Estimated by a model fitted to DFT

H at an interstitial site and the Be_Hf substitutional defect on neighbouring sites in monoclinic HfO2 was studied in ML-estimated HSE06, where its binding energy (positive if they attract) (Be_Hf(-2) + H_i(+1) → Be_Hf–H_i(-1)) equals 1.56 eV.

Within ML-predicted HSE06, chlorine at a carbon site next to tin at a carbon site in 4H-SiC (P63mc) is found to have a binding energy (positive if they attract) (Cl_C(0) + Sn_C(0) → Cl_C–Sn_C(0)) of 0.17 eV.

A complex of Re substituting for Ga and an O_i interstitial in zinc-blende GaAs was studied in ML-estimated HSE06, where its fixed-charge binding energy for Re_Ga(+1) + O_i(0) → Re_Ga–O_i(+1) equals 0.26 eV.

B on Si's site next to Cu on Si's site in α-quartz SiO2 (P3221) was studied in surrogate HSE06, where its pair binding energy at total charge -1 equals 1.49 eV.

Within ML-HSE06, one Re atom in place of a host B atom adjacent to the O-on-N substitution in bulk hexagonal BN is found to have a binding energy (positive if they attract) (O_N(+1) + Re_B(0) → O_N–Re_B(+1)) of 1.29 eV.

Within ML-predicted HSE06, the Sr_Ga substitutional defect with the P-on-N substitution as its nearest neighbour in wurtzite GaN is found to have a complex binding energy for total charge +1 of 0.63 eV.

Within estimated HSE06, the N-on-Si substitution immediately neighbouring a single I atom replacing Si in diamond cubic Si (Fd-3m) is found to have a Fermi-level-dependent binding energy at mid-gap of 2.77 eV.